# Neural-network predictions for materials that may not exist

ML-r2SCAN gives Sr5Y8Mn4O21 (I4/m) a modulus of elasticity in shear of 60 GPa.

ML-r2SCAN gives Mn in Ag at 850 K a ΔG_seg at grain boundaries of -0.01 eV.